compound & space group & system & functional & remark & result \\
\hline
MgCo$_{2}$P$_{2}$O$_{8}$F$_{2}$ & P1 & - & ML-r2SCAN+U & - & m$_{h}$ 7.3 mₑ \\
Al$_{2}$O$_{3}$(100) (C2/m) on top of Cs$_{2}$PtC$_{2}$(10$\bar{1}$0) (P$\bar{3}$m1) & - & - & ML-r2SCAN+rVV10 & this method failed a lab check & work of separation (WoS) 0.21 J/m^2 \\
TaCuNi$_{2}$ (110) surface & Fm$\bar{3}$m & - & ML-r²SCAN & - & electron work function 4.71 eV \\
AgPd$_{3}$Ba$_{3}$ & C2/m & - & ML-r²SCAN & - & estimated VBM–CBM gap 0.00 eV \\
ZnNa$_{6}$O$_{4}$ & P4$_{2}$/nmc & - & ML-r²SCAN & - & clamped-ion dielectric permittivity ε(∞) 2.93 \\
Hf$_{2}$N$_{2}$Se & P6$_{3}$/mmc & F at the Se position (FSe), growth conditions giving the lowest defect formation energy & ML-r2SCAN with HSE06 band edges & further charges may be stable & defect formation energy at mid-gap 0.37 eV \\
Ag$_{32}$O$_{16}$N$_{16}$SeS$_{7}$ (1$\bar{2}$0) surface & P1 & from the bulk band edges & ML-r²SCAN & - & ionization energy 5.45 eV \\
P-43m Cu3TaTe4(110) on F-43m GaAs(111)A, fit 2 & - & - & ML-r2SCAN+rVV10 with HSE06 band edges & - & barrier height for holes going from the film to the substrate -0.22 eV \\
CoTe$_{2}$ (100) surface & Pa$\bar{3}$ & - & ML-r2SCAN+rVV10 & - & specific surface energy 0.58 J/m^2 \\
Ga$_{4}$V$_{3}$ & Fmmm & - & ML-GGA-PBEsol & - & bulk modulus B$_{0}$ 151 GPa \\
Ir$_{5}$Cr$_{4}$V & P4/mmm & - & ML-r²SCAN & - & plasma frequency ω$_{p}$ 4.74 eV \\
CrC & Fm-3m & (100) surface & an ML model of the study of adsorption in HSE06 (starting from r2SCAN's structures) & - & E$_{ads}$(Cl) from HSE06 -0.37 eV \\
LaPt5 on CdTe(110) & - & - & ML-r²SCAN & - & interfacial energy 0.41 J/m^2 \\
double perovskite IrCaSr$_{2}$O$_{6}$ (100) surface & - & - & ML-r²SCAN & - & specific surface energy 1.23 J/m^2 \\
1L-PdS$_{2}$ on an IrTe$_{2}$ electrode & - & - & ML-r2SCAN+rVV10 & - & ideal work of separation (unrelaxed) 0.31 J/m^2 \\
SrS$_{4}$ & C2/c & - & ML-r2SCAN+rVV10 & without LO-TO splitting & highest-frequency Γ mode without LO–TO splitting 518 cm^-1 \\
Ba$_{3}$Nb$_{2}$O$_{8}$(0001) (R$\bar{3}$m) covered by La$_{2}$GeI$_{2}$(0001) (R$\bar{3}$m) & - & - & ML-r2SCAN+rVV10 with HSE06 band edges & - & barrier height for holes going from the film to the substrate 0.69 eV \\
Tm on InGaP2(001) & - & - & ML-r²SCAN & - & interfacial energy -3.66 J/m^2 \\
SmNbO$_{4}$ (116) surface & I4$_{1}$/amd & - & ML-r²SCAN & 4f levels left out & ionization energy 7.27 eV \\
NiNp$_{6}$Mg$_{3}$N$_{2}$O$_{24}$ & Pm & - & ML-r2SCAN+U & - & electron effective mass 16.0 mₑ \\
interface between Ni$_{3}$Sn$_{4}$ and CdZnTe$_{2}$(001) & - & - & ML-r2SCAN with HSE06 band edges & this method failed a lab check & barrier height Φ$_{Bn}$ 0.70 eV \\
1L-SnS$_{2}$ on a Cr(110) electrode & - & - & ML-r2SCAN+rVV10 & - & ideal work of separation (unrelaxed) 7.60 J/m^2 \\
Y6SiSeS3 & P3m1 & - & ML-HSE & - & E$_{f}$ -1.76 eV atom⁻¹ \\
Pnma Ni2Ge(001) on C2/m SrBi2O4(100) & - & - & ML-r2SCAN+rVV10 with HSE06 band edges & this method failed a lab check & barrier height Φ$_{Bn}$ 1.02 eV \\